# Learned estimates of DFT results for possibly hypothetical materials

According to ML-DFT-r2SCAN, SrYAgS₃ (space group C2/m, #12) has a non-SOC r2SCAN band gap of 1.1 eV. According to ML-DFT-r2SCAN, Rb₂AuBr₅ (space group I4mm, #107) has a non-SOC r2SCAN band gap of 0.8 eV. At the ML-DFT-r2SCAN level, Bi2LaInCl6 (space group R3) shows a non-SOC r2SCAN band gap of 2.4 eV. At the ML-DFT-r2SCAN level, N₁₂H₉BrO (space group Cc, #9) shows a non-SOC r2SCAN band gap of 4.0 eV. According to ML-DFT-r2SCAN, CsBa₂Nb₃O₁₀ (space group P4/mmm, #123) has a non-SOC r2SCAN band gap of 1.9 eV. At the ML-DFT-r2SCAN level, BaGaAlSe₄ (space group P2₁/m, #11) shows a non-SOC r2SCAN band gap of 2.3 eV. According to ML-DFT-r2SCAN, FrBrI3 (space group P1) has a non-SOC r2SCAN band gap of 1.7 eV. At the ML-DFT-r2SCAN level, RbSr₃Cl₇ (space group C2/m, #12) shows a non-SOC r2SCAN band gap of 5.6 eV. According to ML-DFT-r2SCAN, Sr₂Ta₂Tl₃H₉O₁₆ (space group Fd3̄m, #227) has a non-SOC r2SCAN band gap of 2.1 eV. According to ML-DFT-r2SCAN, Na₈As₂S (space group C2/m, #12) has a non-SOC r2SCAN band gap of 0.8 eV. At the ML-DFT-r2SCAN level, Sr₄SiAs₄ (space group P4₂/nmc, #137) shows a non-SOC r2SCAN band gap of 0.6 eV. According to ML-DFT-r2SCAN, Sb₈H₆AgY₃O₂ (space group P2₁/c, #14) has a non-SOC r2SCAN band gap of 0.4 eV.